# Machine-learning estimates for real and hypothetical materials (not first-principles results)

With ML-DFT (r2SCAN), we obtain for Ba22Nb10O47 in P1 a B0 of 85 GPa.